Approximate values from a learned model

ML-HSE06+SOC predicts that the AlSb0.375As0.625–In0.6875Al0.3125As0.125P0.875 heterointerface, (001) orientation, at the in-plane lattice constant of AlAs0.25Sb0.75 (remark: this method failed a lab check) has a conduction band lineup (In0.6875Al0.3125As0.125P0.875 measured from AlAs0.625Sb0.375) of -0.20 eV.